Ti₂₀Ba₃O₄₀ in C2/m was studied in ML-r2SCAN+U+rVV10, where its hole eff. mass equals 20.3 m0.

Lu3W on amorphous HfO2 with 2 O/nm² between them was studied in ML-r²SCAN (remark: a learned potential made the glass; this method failed a lab check), where its EWF equals 3.35 eV.